orthorhombic Mg3Al9SiGe2N15(1 1 1) surface (space group C222_1); ML-r²SCAN; ionization energy: 5.09 eV
Ag2SiS3 (10-1) (P2_1/c) grown on SrMoO4 (001) (I4_1/a), coincidence cell 2; ML-r²SCAN+rVV10 (remark: this method failed a lab check); work of separation: 0.46 J m-2
hexagonal TbCr6Ge6 (space group P6/mmm); ML-r²SCAN; formation energy from the elements: -0.15 eV per atom
triclinic ZnTe6S13 (space group P-1), temp. 300 K; ML-r²SCAN+U; κ_lat without phonon-isotope scattering: 0.86 W/m-K
Ge/In0.625Al0.375As0.8125Sb0.1875 heterojunction on a (110) GaAs substrate; ML-HSE06 with spin–orbit coupling (remark: this method failed a lab check); valence band step from the second layer to the first layer: 0.20 eV
InF3 (01-12) (R-3c) contacted by MoO2 (100) (P4_2/mnm); ML-r²SCAN+rVV10 with HSE06 band edges (remark: this method failed a lab check); Schottky barrier to the conduction band: 1.17 eV
orthorhombic rubidium hypophosphite (space group Pnma); ML-HSE; ε_inf: 2.21
amorphous SiO2/HfO2 with an oxide layer of 75% Gd and 25% Lu; ML-r²SCAN (remark: a learned potential made the glass; this method failed a lab check; the HfO2 is largely crystalline); ΔVT: -0.395 V
amorphous Zn0.55In0.23Ga0.14Mg0.08O1.185; ML-r²SCAN+rVV10 (remark: a learned potential made the glass); formation energy per atom: -1.77 eV per atom
monoclinic Li2ZnSc2O5 (space group C2/c); ML-r²SCAN; ε_inf: 4.04
HfO2 (10-1) (P2_1/c) grown on Nb2Se (001) (C2/m); ML-r²SCAN+rVV10 (remark: this method failed a lab check); work of separation: 1.25 J m-2
cubic Sr6ZnIn3 (space group P-43m); ML-r²SCAN; estimated band-gap energy: 0.00 eV
tetragonal Ca4YSbTe4 (space group I4/m); ML-r²SCAN+rVV10; hole effective mass: 0.51 m_e
amorphous Al0.76Sr0.24OxNy (N/(N+O) = 0.08); ML-r²SCAN+rVV10 (remark: a learned potential made the glass); formation energy per atom: -3.08 eV per atom
monoclinic Y7LuC6N16 (space group P2_1/m); ML-HSE06 with spin-orbit coupling where it matters, averaged at 300 K, over all directions; average hole effective mass (HSE06): 1.48 m_e
Rh-doped Al at 450 K; ML-r²SCAN; free energy of solute segregation to grain boundaries: -0.52 eV
NiSi2 (111) (Fm-3m) grown on GeS (100) (Pnma); ML-r²SCAN+rVV10 (remark: this method failed a lab check); work of separation: 0.67 J m-2
ZnIn2Se4 (100) (I-4) on an YCuO2 (11-20) (P6_3/mmc) substrate; ML-r²SCAN+rVV10 with HSE06 band edges; valence band step from the substrate to the film: -0.77 eV
Ni (100)–1L α-In2Se3 (octahedral In down) interface; ML-r²SCAN+rVV10; unrelaxed W_sep: 4.27 J m-2
largely disordered MgV on amorphous ZrO2; ML-r²SCAN (remark: a learned potential made the glass); rigid work of separation: 3.02 J m-2
triclinic In7SnBi2 (space group P-1); ML-r²SCAN+rVV10 (remark: without LO-TO splitting); highest optical phonon frequency at Γ: 145 cm⁻¹
tetragonal Hf2Zr3Al3Ga5Ge2 (space group I4mm); ML-r²SCAN; electron-phonon resistivity at 300 K: 19.2 micro-ohm cm
RbHoO2 (10-14) (R-3m) contacted by Mo3Si (111) (Pm-3n); ML-r²SCAN+rVV10 with HSE06 band edges (remark: this method failed a lab check; 4f levels left out); Schottky barrier to the conduction band: 1.20 eV
amorphous Al0.45Sc0.31Si0.24O1.62; ML-r²SCAN (remark: a learned potential made the glass); formation energy per atom: -3.24 eV per atom
monoclinic SrLaFeTaO6 (space group Pc); ML-r²SCAN+U and HSE06; ε_inf: 4.37
Cu2HgSnS4 (space group I-42m), Sb on Sn's site; ML-HSE (remark: further charges may be stable); (+/0) donor level above the valence band: 0.64 eV
Pbcn BiVO4(010) on P-4m2 HgCdTe2(001) [zincblende (100)]; ML-r²SCAN+rVV10 with HSE06 band edges; valence band step from the substrate to the film: -2.93 eV
tetragonal YHfIn(0 0 1) surface (space group P4/nmm); an ML model of the study of adsorption in HSE06+D4 (starting from r²SCAN's structures); CO adsorption energy (HSE06+D4): -1.57 eV
tetragonal Rb2Mg17S18 (space group P-4m2); ML-r²SCAN+rVV10; modulus of rigidity: 20.2 GPa
Zn8Si (space group I4/mmm); ML-r²SCAN; bare plasma frequency ωpl: 9.58 eV
Nb3V3Ga2N3 (space group P1), (010) surface; ML-r²SCAN; work function: 3.78 eV
fcc gold, dilute limit of Sr doping; ML-r²SCAN; enthalpy of dissolution of the solute from its elemental form: -1.39 eV